Machine-learning estimates, not calculations

Q: What does estimated r2SCAN give for In migration by the interstitial mechanism in HfO2 in Pca21 (polar orthorhombic, charge +3)?
A: The migration barrier is 2.02 eV.

Task: estimate the ML-predicted HSE06 result for interstitially diffusing S [+4] in GeO2 (rutile).
Answer: energy barrier for diffusion (excluding formation) 2.29 eV

Q: What does ML-predicted HSE06 give for Cu_i in the +2 charge state in HfZrO4 in Pc (ordered ferroelectric)?
A: The migration barrier is 1.62 eV.

Task: estimate the ML-estimated HSE06 result for Cr in interstitial configuration [0] in BN in F-43m (zinc-blende).
Answer: long-range migration barrier 1.86 eV

Q: What does estimated r2SCAN give for mobile interstitial Au with charge -1 in ZrO2 in P42/nmc (tetragonal)?
A: The diffusion barrier is 1.54 eV.

Task: estimate the ML-predicted r2SCAN result for interstitially diffusing Ca carrying total charge +2 in CdTe in F-43m (zinc-blende).
Answer: migration barrier 0.94 eV

Task: estimate the ML-HSE06 result for interstitial Cr carrying total charge +3 in litharge-type SnO.
Answer: migration barrier 0.97 eV

Task: estimate the ML-predicted r2SCAN result for migration of interstitial Co in HfSiO4 in I41/amd (zircon-type, charge +2).
Answer: hopping barrier for long-range diffusion 0.51 eV

Q: What does surrogate r2SCAN give for Ta_Ga with a neighbouring V_Ga, q = -1 in zinc-blende GaP?
A: The energy barrier for diffusion (excluding formation) is 2.18 eV.

Task: estimate the ML-predicted r2SCAN result for the interstitial Sb atom in charge state +1 in TiO2 (anatase).
Answer: hopping barrier for long-range diffusion 1.06 eV

Task: estimate the ML-estimated r2SCAN meta-GGA result for vacancy-mediated vanadium diffusion on the Cu sublattice in Cu in Fm-3m, no. 225 (fcc).
Answer: migration barrier 0.77 eV

Q: What does estimated r2SCAN give for F_i, q = +1 in α-quartz SiO2?
A: The energy barrier for diffusion (excluding formation) is 1.13 eV.

Task: estimate the ML-predicted r2SCAN result for the interstitial Cr atom in the +3 charge state in Y3Al5O12 in Ia-3d (garnet).
Answer: migration barrier 1.18 eV

Q: What does ML-predicted r2SCAN give for the W_Ni-V_Ni pair in fluorite-type NiSi2?
A: The migration enthalpy is 3.11 eV.

Task: estimate the ML-r2SCAN result for Nb_Si bound to a nearest-neighbour Si vacancy in charge state 0 in Si (diamond-cubic).
Answer: energy barrier for diffusion (excluding formation) 2.05 eV

Q: What does estimated r2SCAN give for As migration by the interstitial mechanism in Al2O3 in C2/m (θ-phase, charge +5)?
A: The migration barrier is 2.21 eV.

Q: What does ML-predicted r2SCAN give for Mo migration by the interstitial mechanism in InP in F-43m (zinc-blende, charge +2)?
A: The migration barrier is 1.16 eV.

Task: estimate the ML-estimated r2SCAN result for the S_Te–V_Te complex in the +2 charge state in ZnTe (zinc-blende).
Answer: migration energy 1.44 eV

Q: What does estimated r2SCAN give for Zr_Al with a neighbouring V_Al carrying total charge -2 in AlAs (zinc-blende)?
A: The rate-limiting migration barrier is 1.98 eV.

Q: What does ML-estimated r2SCAN give for the +3 state of La atom at an interstitial site in YF3 in Pnma (orthorhombic)?
A: The hopping barrier for long-range diffusion is 2.11 eV.

Q: What does estimated r2SCAN give for migration of the vanadium interstitial in bulk 2H-MoS2 (+1 charge state)?
A: The migration barrier is 1.14 eV.

Q: What does estimated r2SCAN give for Fe on the Sc site paired with a Sc vacancy with charge -1 in Sc2O3 in Ia-3 (bixbyite)?
A: The rate-limiting migration barrier is 2.66 eV.

Q: What does ML-predicted r2SCAN give for migration of interstitial titanium in GaN in P63mc (wurtzite, charge +4)?
A: The migration barrier is 1.66 eV.

Q: What does ML-predicted r2SCAN give for Ta atom at an interstitial site with charge +1 in ZnSe in F-43m (zinc-blende)?
A: The activation energy for migration is 1.18 eV.

Task: estimate the surrogate HSE06 result for Se atom at an interstitial site in charge state +4 in Y2O3 (bixbyite).
Answer: diffusion barrier 2.15 eV

Q: What does estimated r2SCAN give for migration of interstitial Ba in LaAlO3 in R-3c (rhombohedral, charge +2)?
A: The hopping barrier for long-range diffusion is 1.58 eV.

Task: estimate the ML-r2SCAN result for the C_Ge–V_Ge complex [-1] in Ge in Fd-3m (diamond-cubic).
Answer: migration energy 2.24 eV

Task: estimate the estimated HSE06 result for As migration by the interstitial mechanism in SiC in P63mc (4H, charge +1).
Answer: long-range migration barrier 2.22 eV

Q: What does estimated r2SCAN give for Ta-site In with an adjacent Ta vacancy in TaC (rock-salt)?
A: The diffusion barrier is 5 eV.

Task: estimate the ML-r2SCAN result for N_i in charge state +1 in cuprite Cu2O.
Answer: migration barrier 0.94 eV